Output of a DFT surrogate for real and hypothetical materials:

When the BN(0001) (layered boron nitride structure)–Na(110) interface is calculated with ML-r2SCAN+rVV10 with HSE06 band edges, the n-type SBH is 1.53 eV.

We ran ML-r2SCAN+rVV10 with HSE06 band edges on the YVO4(100) (zircon structure)–Na(110) interface and found that its n-type SBH is 0.09 eV.

When Cu(111) on MgGa2O4(001) (spinel structure) is calculated with ML-r2SCAN+rVV10 with HSE06 band edges, the n-type SBH is 1.66 eV.

When the Si2N2O(010) (sinoite structure)–Al3Sc(111) interface is calculated with ML-r2SCAN+rVV10 with HSE06 band edges, the n-type SBH is 3.69 eV.

When Ir(001) on Ga2O3(0001) (corundum structure) is calculated with ML-r2SCAN+rVV10 with HSE06 band edges, the n-type SBH is 1.94 eV.

We ran ML-r2SCAN+rVV10 with HSE06 band edges on the MgSiN2(100) (β-NaFeO2 structure)–Ta(110) interface and found that its n-type SBH is 2.60 eV.

When the MgGa2O4(001) (spinel structure)–CuZn(110) interface is calculated with ML-r2SCAN+rVV10 with HSE06 band edges, the n-type SBH is 1.69 eV.

When the MgCO3(10−14) (calcite structure)–Os(0001) interface is calculated with ML-r2SCAN+rVV10 with HSE06 band edges, the n-type SBH is 2.91 eV.

When the Ga2O3(010) (β-gallia structure)–Zr(0001) interface is calculated with ML-r2SCAN+rVV10 with HSE06 band edges, the n-type SBH is 0.42 eV.

We ran ML-r2SCAN+rVV10 with HSE06 band edges on the LaInO3(010) (orthorhombic perovskite structure)–Bi(0001) interface and found that its n-type SBH is 1.57 eV.

When the MgF2(100) (rutile structure)–Y(0001) interface is calculated with ML-r2SCAN+rVV10 with HSE06 band edges, the n-type SBH is 1.81 eV.

We ran ML-r2SCAN+rVV10 with HSE06 band edges on the CdF2(111) (fluorite structure)–Cr(110) interface and found that its n-type SBH is 0.17 eV.